ML estimates for possibly hypothetical materials

ML-r²SCAN+rVV10 gives Cu3Au (111) on LaGaO3 (100) (remark: this method failed a lab check) a W_sep of 1.11 J m⁻².